crystal & symmetry & functional & minimum unscreened plasma energy over polarizations [eV] \\
\hline
Hf$_{2}$RuRh & Fm$\bar{3}$m & ML-r²SCAN & 5.20 \\
MgZnCu$_{2}$Pd$_{10}$Au$_{2}$ & I4/mmm & ML-r²SCAN & 4.53 \\
Y$_{2}$AlMnSi$_{2}$ & P3m1 & ML-r²SCAN & 1.92 \\
Al4Si6Bi6Pt7 & C2/m & ML-r²SCAN & 2.12 \\
Y$_{2}$TaRu$_{5}$Sb$_{2}$ & P4/mbm & ML-r²SCAN & 1.17 \\
GdCuSi3 & Cmmm & ML-r²SCAN & 2.33 \\
Al$_{3}$InGaSb & P2$_{1}$/m & ML-r²SCAN & 5.32 \\
La$_{2}$Rh$_{5}$ZrB$_{2}$ & P4/mbm & ML-r²SCAN & 2.51 \\
PtCuAl & P4/nmm & ML-r²SCAN & 6.02 \\
SrCuSb & P$\bar{6}$m2 & ML-r²SCAN+rVV10 & 1.23 \\
La$_{4}$Al$_{2}$In$_{5}$CuAg$_{4}$ & C2/c & ML-r²SCAN & 2.48 \\
Co$_{10}$Cu$_{3}$Ni$_{15}$Sn$_{2}$ & P4/mmm & ML-r²SCAN & 4.40 \\
La4B4Br5 & C2/m & ML-r²SCAN+rVV10 & 0.10 \\
LaMg$_{2}$In$_{2}$ & I4/mmm & ML-r²SCAN & 2.91 \\
Ca$_{5}$YGa$_{6}$ & Cmmm & ML-r²SCAN & 4.86 \\
La$_{2}$RhTe$_{3}$Sn$_{4}$ & P$\bar{4}$m2 & ML-r²SCAN & 1.19 \\
YZrAu$_{6}$ & Pmm2 & ML-r²SCAN & 3.72 \\
Rh$_{5}$SiSb & P4/mmm & ML-r²SCAN & 4.08 \\
Ni$_{8}$Pt & I4/mmm & ML-r²SCAN & 6.57 \\
V12Ge3Si & Pmmm & ML-r²SCAN & 2.82 \\
HfCr$_{2}$Cu$_{9}$Pd$_{11}$ & P312 & ML-r²SCAN & 2.67 \\
LiCr6Pt8 & R-3 & ML-r²SCAN & 2.09 \\
LaHf4Al6Ni2Ge & Pnma & ML-r²SCAN & 1.60 \\
Rh$_{4}$Zn$_{2}$GaGe & P4/mmm & ML-r²SCAN & 4.83 \\